Q: What does ML-r2SCAN with HSE06 band edges give for F on O's site in RbNa2CuO2 (I4mm) (in the growth that favours it most) (remark: further charges may be stable)?
A: The formation energy with Fermi level at valence band top (charge -1) is 5.05 eV.

Task: estimate the ML-r2SCAN with HSE06 band edges result for interstitial H in Li2CdGeS4 (Pmn21) (in the growth that favours it most) (remark: further charges may be stable).
Answer: formation energy with Fermi level at valence band top (charge -1) 4.44 eV

Task: estimate the ML-r2SCAN with HSE06 band edges result for Cl replacing Se (Cl_Se) in enargite-type copper selenophosphate (optimal growth conditions for forming the defect) (remark: further charges may be stable).
Answer: formation energy with Fermi level at valence band top (charge -1) 1.59 eV

Q: What does ML-r2SCAN with HSE06 band edges give for Cl on O's site in CaGeSiO5 (C2/c) (in the growth that favours it most) (remark: further charges may be stable)?
A: The formation energy with Fermi level at valence band top (charge -1) is 9.24 eV.

Task: estimate the ML-r2SCAN with HSE06 band edges result for a vacancy on the Os sublattice (V_Os) in K3P6H7Ir3Os (Pmm2, #25) (optimal growth conditions for forming the defect) (remark: further charges may be stable).
Answer: formation energy with Fermi level at valence band top (charge -1) 2.86 eV

Task: estimate the ML-r2SCAN+rVV10 with HSE06 band edges result for Pb replacing Bi (Pb_Bi) in Bi2TeS2 (R3m, #160) (optimal growth conditions for forming the defect) (remark: further charges may be stable).
Answer: formation energy with Fermi level at valence band top (charge -1) 0.86 eV

Q: What does ML-r2SCAN with HSE06 band edges give for O replacing P (O_P) in AgAl3P2Se2 (P-4m2, #115) (optimal growth conditions for forming the defect) (remark: further charges may be stable)?
A: The formation energy with Fermi level at valence band top (charge -1) is 4.39 eV.

Q: What does ML-r2SCAN+rVV10 with HSE06 band edges give for Cl replacing Se (Cl_Se) in HgSe (mercury selenide) (P3_221, #154) (optimal growth conditions for forming the defect) (remark: further charges may be stable)?
A: The formation energy with Fermi level at valence band top (charge -1) is 2.31 eV.